Surrogate-model predictions for known or invented materials.

| Crystal | Symmetry | System | Functional | Result |
|---|---|---|---|---|
| Sr2LaMn2O7 | I4/mmm | (001) surface | ML-DFT-r2SCAN | work function Φ 2.3 eV |
| CrThS2 | P3m1 | - | ML-rev-vdW-DF2 | ΔH_f -1.3 eV atom⁻¹ |